Neural-network predictions for known or invented materials (not calculations).

With ML-r²SCAN+rVV10, we obtain for C2/m Ni3Sn4(100) on Cmc21 Bi2GeO5(100) (remark: this method failed a lab check) a work of interfacial separation of 1.5 J/m².
Calculations on β-Al0.75Ga1.25O3/β-Al1.25Ga0.75O3 on β-Al1.25In0.5Ga0.25O3(−201) with an ML model of a dielectric-dependent hybrid+SOC (remark: this method failed a lab check) yield an electron barrier from β-Al₀.₇₅Ga₁.₂₅O₃ into β-Al₁.₂₅Ga₀.₇₅O₃ of 0.4 eV.
Calculations on the (01-12) facet of Ba₂CoTeO₆ (R-3) (from the bulk band edges) with ML-DFT-HSE06 yield an ionization potential (IP) of 4.8 eV.
Calculations on the crystalline Cr₃YN₄/ZrO₂ interface, with 4.5 interfacial O atoms per nm² with ML-DFT-r2SCAN (remark: a learned potential made the glass) yield an unrelaxed work of separation of 3.9 J/m².
With ML-DFT-r2SCAN, we obtain for SrPtZn₁₁ (C2/m) a bulk elastic modulus of 87 GPa.
Calculations on the LaScO₃/PbSnO₃ heterojunction grown on CaHf₀.₂₅Sn₀.₇₅O₃(001) with an ML model of a dielectric-dependent hybrid+SOC (remark: this method failed a lab check) yield a hole barrier from LaScO₃ into PbSnO₃ of -0.5 eV.
Calculations on a neutral Sr vacancy in SrGeN2 (I-42d) (Sr-rich) with ML-DFT-r2SCAN yield a formation energy E_f of 6.0 eV.
Calculations on Cd on Te's site in MnCdTe2 (P3m1) with ML-DFT-HSE06 (remark: further charges may be stable) yield an acceptor ionization energy (−/0) of 1.7 eV.